Estimated by a model fitted to DFT

wurtzite CuI(10-10)/InP(111)A stack / estimated r2SCAN+rVV10 / separation work 0.6 J/m^2
Mg(0001)/ZrPtGe(100) stack / estimated r2SCAN+rVV10 / separation work 2.2 J/m^2
Gd2BiO2(103)/cubic TaN(100) stack / estimated r2SCAN+rVV10 / separation work 1.6 J/m^2
PtCoO2(0001)/hexagonal MoS2(0001) stack / estimated r2SCAN+rVV10 (remark: this method failed a lab check: work of separation) / separation work 2.5 J/m^2
monazite-structured LaPO4(010) covered by La(111) / estimated r2SCAN+rVV10 (remark: this method failed a lab check: a work of adhesion's change between two substrates) / ideal work of separation (W_sep) 1 J/m^2
Pm-3m LuMg(100) on P63/mmc Hf(10-11) / estimated r2SCAN+rVV10 / separation work 2.7 J/m^2
Fd-3m LiGa(111) on P21/c BaO2H2(001) / estimated r2SCAN+rVV10 (remark: this method failed a lab check: work of separation) / separation work 0.9 J/m^2
Nb3B2(111)/V3B2(100) stack / estimated r2SCAN+rVV10 / separation work 5.7 J/m^2
Ba4As2O(001)/ZnGeP2(110) stack / estimated r2SCAN+rVV10 / separation work 1.1 J/m^2
Sm(0001)/InSb(110) stack / estimated r2SCAN+rVV10 (remark: this method failed a lab check: work of separation) / separation work 1.8 J/m^2
Pbam Ca2SnO4(010) on R-3m Ba3As2O8(0001) / estimated r2SCAN+rVV10 / separation work 0.9 J/m^2
PrMg(100)/KMgF3(100) stack / estimated r2SCAN+rVV10 (remark: this method failed a lab check: work of separation) / separation work 1.3 J/m^2
Ru5Si3(100)/Rh(111) stack / estimated r2SCAN+rVV10 / separation work 4.6 J/m^2
Pnnm Zr2Se(100) on Pm-3m PdCu3(110) / estimated r2SCAN+rVV10 / separation work 2.4 J/m^2
Pd(100)/Sb2S3(100) stack / estimated r2SCAN+rVV10 (remark: this method failed a lab check: work of separation) / separation work 1.8 J/m^2
NbC(100)/Lu2SiO5(10-1) stack / estimated r2SCAN+rVV10 (remark: this method failed a lab check: work of separation) / separation work 1.2 J/m^2
YRh2(110)/YGe(010) stack / estimated r2SCAN+rVV10 / separation work 3.2 J/m^2
P6/mmm TaB2(10-12) on Fm-3m Ir2P(100) / estimated r2SCAN+rVV10 / separation work 5.5 J/m^2
Bi2MgO6(100)/HfO2(001) (Pbca) stack / estimated r2SCAN+rVV10 / separation work 2 J/m^2
LiGa(111)/SrMg2As2(0001) stack / estimated r2SCAN+rVV10 (remark: this method failed a lab check: work of separation) / separation work 1.3 J/m^2
Cd2GeAs4(001)/Sr3SiO(010) stack / estimated r2SCAN+rVV10 / separation work 1.1 J/m^2
P42/mnm MoO2(100) on P-3m1 BaMg2Bi2(0001) / estimated r2SCAN+rVV10 (remark: this method failed a lab check: work of separation) / separation work 0.9 J/m^2
NaMgF3(010)/AlP(100) stack / estimated r2SCAN+rVV10 / separation work 1.3 J/m^2
P4/mmm NbRu(101) on P42/mnm RuO2(100) / estimated r2SCAN+rVV10 / separation work 4.7 J/m^2
NaHoS2(10-14)/cubic LaAlO3(110) stack / estimated r2SCAN+rVV10 / separation work 0.9 J/m^2
Pnma GdAlO3(100) on Fm-3m MgS(100) / estimated r2SCAN+rVV10 / separation work 0.8 J/m^2
SiTe2(10-10)/ZnSiO3(110) stack / estimated r2SCAN+rVV10 (remark: this method failed a lab check: work of separation) / separation work 0.3 J/m^2
Na(110)/Ti(10-11) stack / estimated r2SCAN+rVV10 / separation work 1.2 J/m^2
CaMg2Bi2(0001)/LiH(100) stack / estimated r2SCAN+rVV10 / separation work 0.5 J/m^2
LuIr2(111)/CaAl4O7(100) stack / estimated r2SCAN+rVV10 (remark: this method failed a lab check: work of separation) / separation work 1.7 J/m^2
Pm-3n W(111) on P42/mnm Ti2N(110) / estimated r2SCAN+rVV10 / separation work 5.4 J/m^2
AlTaO4(010)/AlSb(110) stack / estimated r2SCAN+rVV10 / separation work 0.5 J/m^2